Machine-learning estimates, not calculations

Within ML-HSE06, a pair made of Cr replacing C and vanadium in an interstitial position in β-SiC (remark: shallow levels aren't counted) is found to have a (+1/0) defect level above the top of the valence band of 1.94 eV.

Within ML-estimated HSE06, a complex of interstitial beryllium and interstitial hydrogen in α-quartz SiO2 is found to have a binding energy for E_F pinned at the valence band's top of -1.71 eV.

Mo on Ga's site next to a vacancy of O in β-Ga2O3 was studied in ML-HSE06 (remark: shallow levels aren't counted), where its transition level above valence band (+3/+2) equals 2.23 eV.

Within ML-estimated HSE06, Cu at an interstitial site immediately neighbouring one Se atom in place of a host O atom in anatase TiO2 is found to have a binding energy (positive if they attract) (Se_O(+6) + Cu_i(+2) → Se_O–Cu_i(+8)) of -1.26 eV.

Within estimated HSE06, interstitial N carrying total charge -3 in MgO [Fm-3m] (rock-salt) is found to have a hopping barrier for long-range diffusion of 1.98 eV.

Within ML-predicted HSE06, the +1 state of Pt(i) in Y2O3 [Ia-3] (bixbyite) is found to have a hopping barrier for long-range diffusion of 1.18 eV.

Within ML-predicted r2SCAN, diffusing Cr interstitials in the +2 charge state in CdTe [F-43m] (zinc-blende) is found to have a diffusion barrier of 0.63 eV.

A nearest-neighbor pair of a lithium atom at an interstitial site and a V_O vacancy in m-HfO2 was studied in estimated HSE06, where its pair binding energy at total charge +3 equals -0.17 eV.